These calculated values have been blurred a little, so none is exact

When Cu on Ga's site next to Mg on Ga's site in zinc-blende GaAs [F-43m] is calculated with approximate HSE06, the E(-1/-2) - E$_{VBM}$ is 0.32 eV.
We ran approximate HSE06 on Mo substituting for In ($\mathrm{Mo_{In}}$) in bixbyite indium sesquioxide and found that its E(+2/+1) - E$_{VBM}$ is 2.87 eV.